Estimates for ideal, clean interfaces

estimated r2SCAN+rVV10 run on film of Ni₃Ge(100) on NiMnSb(111) finished: ideal work of separation (W_sep) = 4.25 J/m^2
estimated r2SCAN+rVV10 run on film of MnPd(101) on AlB2-type YSi₂(10-11) finished: ideal work of separation (W_sep) = 2.85 J/m^2
estimated r2SCAN+rVV10 run on R-3m NaTlO2(10-14) on Pnma Ca2SiO4(100) finished: ideal work of separation (W_sep) = 0.91 J/m^2
estimated r2SCAN+rVV10 run on film of Pa(101) on Ti₈C₅(01-12) finished: ideal work of separation (W_sep) = 3.52 J/m^2
estimated r2SCAN+rVV10 run on film of NaScO₂(0001) on K₃Bi(0001) finished: ideal work of separation (W_sep) = 1.16 J/m^2
estimated r2SCAN+rVV10 run on film of Au(110) on Cu₃VSe₄(110) (remark: this method failed a lab check: work of separation) finished: ideal work of separation (W_sep) = 1.15 J/m^2
estimated r2SCAN+rVV10 run on film of Cu₃Sn(100) on Ta₂C(0001) finished: ideal work of separation (W_sep) = 3.77 J/m^2
estimated r2SCAN+rVV10 run on P-421m BaTe3(101) on P63/m Si3N4(10-10) finished: ideal work of separation (W_sep) = 1.14 J/m^2